Surrogate-model predictions

At the ML-estimated r2SCAN+rVV10 level, a Pm-3m MgAg (110)/Im-3m Nb (110) stack shows a work of separation of 3 J m⁻².

According to ML-estimated r2SCAN+rVV10, Fm-3m Pt(100) on Fd-3m Co3O4(100) (remark: this method failed a lab check: work of separation) has a work of separation of 2.5 J m⁻².

According to ML-estimated r2SCAN+rVV10, a Fm-3m Ag (111)/Pm-3m TmMg (110) stack has a work of separation of 2.3 J m⁻².

At the ML-estimated r2SCAN+rVV10 level, Fd-3m YPt2(100) on C2221 Y3TaO7(010) (remark: this method failed a lab check: work of separation) shows a work of separation of 2.8 J m⁻².

At the ML-estimated r2SCAN+rVV10 level, a F-43m GaN (110)/I4/mcm TlInSe2 (110) stack shows a work of separation of 0.8 J m⁻².

At the ML-estimated r2SCAN+rVV10 level, a Pm-3n Mo3Si (100)/R-3m BaGeF6 (01-12) stack (remark: this method failed a lab check: work of separation) shows a work of separation of 0.9 J m⁻².

At the ML-estimated r2SCAN+rVV10 level, Im-3m Na(110) on I-42m V3S(100) shows a work of separation of 1.2 J m⁻².

At the ML-estimated r2SCAN+rVV10 level, a Fm-3m Ag (111)/Pm-3m NdZn (100) stack shows a work of separation of 2.1 J m⁻².

According to ML-estimated r2SCAN+rVV10, a P6_3/mmc Ta2AlC (0001)/Cmcm KCuO2 (110) stack (remark: this method failed a lab check: work of separation) has a work of separation of 2.3 J m⁻².

At the ML-estimated r2SCAN+rVV10 level, a Fm-3m Au (110)/R-3m TlErS2 (0001) stack (remark: this method failed a lab check: work of separation) shows a work of separation of 0.6 J m⁻².

According to ML-estimated r2SCAN+rVV10, a Pnma Ni2Ge (100)/Pbca HfO2 (010) stack (remark: this method failed a lab check: work of separation) has a work of separation of 1.4 J m⁻².

At the ML-estimated r2SCAN+rVV10 level, a Fdd2 Y3Ge5 (001)/R-3m RbDyO2 (0001) stack (remark: this method failed a lab check: work of separation) shows a work of separation of 0.3 J m⁻².